- BaTh2NiN4 (Cmcm, no. 63): ML-r2SCAN shifted to the HSE06 gap birefringence at 589 nm 0.46
- Co(CH4N2Se)2(SeCN)2 (P-1): ML-r2SCAN+rVV10 predicted band gap volume deformation potential 0.73 eV
- BaCu6Ge8 (R-3): ML-r²SCAN lowest plasmon energy ħω_pl 14.3 eV
- Sc4PdAg3 (Pmm2): ML-r²SCAN plasmonic figure of merit −ε′/ε″ at 633 nm 0.49
- C6H16AuBSe4P4 (C2/c): ML-r2SCAN+rVV10 shifted to the HSE06 gap energy at which direct absorption first reaches 10 per micrometre 2.90 eV
- In0.9375Al0.0625As0.875Sb0.125/InxGa1−xAs (x = 0.5) on a (001) InAs substrate: ML-HSE06 + SOC predicted E_g(first layer) 0.235 eV
- Ca4OF6 (P42/nmc, no. 137): ML-r²SCAN hole polaron coupling constant (Froehlich alpha) 14.3
- Sr2Cu(BO3)2 (C2/m, no. 12): ML-r2SCAN+U upper limit of the phonon spectrum 1412 1/cm
- In5PtGe4 (P4/mmm, no. 123): ML-r²SCAN Fermi-surface rms average of v_F 9.8 ×10⁵ m/s
- BRhO3 (Pnma, no. 62): ML-r²SCAN hole polaron coupling constant (Froehlich alpha) 0.76
- Ag2CrS4 (P63): ML-r2SCAN+rVV10 shifted to the HSE06 gap n_o(589 nm) 3.44
- CsGaHP3O10 (C2, no. 5): ML-r2SCAN shifted to the HSE06 gap refractive index n (λ = 589 nm) 1.58
- MnHfC2 (I41/amd, no. 141): ML-r²SCAN imaginary dielectric function ε_2 (interband only) at 0.75 eV 26.2
- Sr2GeTe4 (Pc): ML-r2SCAN+rVV10 66 component of the elastic stiffness tensor in Voigt notation 11.8 GPa
- MoSi (Cmcm): ML-r²SCAN minimum plasma energy ħω_p 2.98 eV
- silver metasilicate (Cmc21, no. 36): ML-r²SCAN effective d_33 along the optimum direction 16.4 pC/N